Mg4NiPb (P4/nbm, #125), (110)-oriented surface / an ML model of the study of adsorption in HSE06+D4 (starting from r2SCAN's structures) / HSE06-D4 adsorption energy of OH -1.78 eV
Ag2Se3Si (Imm2, #44), (100)-oriented surface / an ML model of the study of adsorption in HSE06 (starting from r2SCAN's structures) / H2O adsorption energy (HSE06) -0.53 eV
GeMg2P4Si (I-4, #82), (100)-oriented surface / ML-r²SCAN / E_ads(H) from r2SCAN -0.31 eV
O3TiV (R3c, #161), (11-20)-oriented surface / ML-RPBE / energy of adsorption of CO (GGA-RPBE) -0.97 eV
AuBr (I4_1/amd, #141), (101)-oriented surface / ML-RPBE / adsorption energy of atomic hydrogen at the GGA-RPBE level 0.82 eV
Mn2Be3Nb3B7 (I4mm), (110) surface / ML-BEEF-vdW, on RPBE's structures / H adsorption energy (BEEF-vdW) -0.62 eV
AuCdS2 (C2/m, #12), (001)-oriented surface / an ML model of the study of adsorption in HSE06+D4 (starting from r2SCAN's structures) / HSE06-D4 adsorption energy of CO -0.30 eV
Be7Co9Mg2 (Cmmm, #65), (010)-oriented surface / an ML model of the study of adsorption in HSE06 (starting from r2SCAN's structures) / DFT-HSE06 adsorption energy of atomic hydrogen -0.81 eV
Mg5GaCu (C2/m), (10-1) surface / ML-RPBE / adsorption energy of atomic hydrogen at the GGA-RPBE level -0.10 eV
HfO5Y2 (Cmcm, #63), (110)-oriented surface / an ML model of the study of adsorption in HSE06 (starting from r2SCAN's structures) / DFT-HSE06 adsorption energy of atomic fluorine 1.19 eV
BiGeSc (Cmcm, #63), (010)-oriented surface / ML-RPBE / adsorption energy of atomic nitrogen at the GGA-RPBE level 0.54 eV
AgAlSb2 (P4/nmm, #129), (112)-oriented surface / an ML model of the study of adsorption in HSE06+D4 (starting from r2SCAN's structures) / HSE06-D4 adsorption energy of CO -0.56 eV